Surrogate-model predictions

* film of Ti$_{2}$O(10-10) on Ta$_{2}$Si(112): surrogate r2SCAN+rVV10 work of separation 5.28 J/m²
* film of In(101) on NbO(100): surrogate r2SCAN+rVV10 work of separation 2.43 J/m²